Y8V2Co4Si13 (space group Fm-3m)
functional: ML-r2SCAN
interband contribution to ε_2 at 0.5 eV: 44.1

LaMn2Sc3 (space group Pmmm)
functional: ML-r2SCAN
interband contribution to ε_2 at 0.5 eV: 65